Estimated by a model fitted to DFT

According to surrogate r2SCAN+rVV10, cubic aluminum phosphide (110) with a cubic boron arsenide (110) overlayer has a work of separation W_sep of 1.4 J/m^2. At the surrogate r2SCAN+rVV10 level, cubic ScPt₃(111) with a cubic BaMoO₃(111) overlayer shows a work of separation W_sep of 4.1 J/m^2. At the surrogate r2SCAN+rVV10 level, cubic zinc telluride (100) with a cubic YPt₂(100) overlayer (remark: this method failed a lab check: work of separation) shows a work of separation W_sep of 1.6 J/m^2. According to surrogate r2SCAN+rVV10, P63/mmc Cr2AlC(0001) on Pm-3m AuZn(111) has a work of separation W_sep of 3.5 J/m^2. At the surrogate r2SCAN+rVV10 level, F-43m BeTe(111)B on R-3m Ba2NF(0001) shows a work of separation W_sep of 1 J/m^2. According to surrogate r2SCAN+rVV10, P6/mmm TaB2(10-12) on P212121 BaGeO3(001) (remark: this method failed a lab check: work of separation) has a work of separation W_sep of 1.5 J/m^2. According to surrogate r2SCAN+rVV10, orthorhombic beryllium silicon nitride (100) with a rhombohedral Ba₃W₂O₉(112̄0) overlayer has a work of separation W_sep of 1.8 J/m^2. At the surrogate r2SCAN+rVV10 level, Pm-3m FeNi3(110) on Fm-3m LuN(100) (remark: this method failed a lab check: work of separation) shows a work of separation W_sep of 3 J/m^2. According to surrogate r2SCAN+rVV10, cubic lanthanum nitride (100) with a monoclinic cobalt monogermanide (100) overlayer (remark: this method failed a lab check: work of separation) has a work of separation W_sep of 2.4 J/m^2. At the surrogate r2SCAN+rVV10 level, cubic cobalt disilicide (111) with a tetragonal Ti₅Te₄(100) overlayer shows a work of separation W_sep of 0.9 J/m^2. At the surrogate r2SCAN+rVV10 level, tetragonal praseodymium oxyiodide (001) with a hexagonal yttrium diboride (112̄0) overlayer (remark: this method failed a lab check: work of separation) shows a work of separation W_sep of 0.5 J/m^2. At the surrogate r2SCAN+rVV10 level, Pm-3m ThTe(111) on P63/m Ti3Se4(10-10) shows a work of separation W_sep of 2 J/m^2.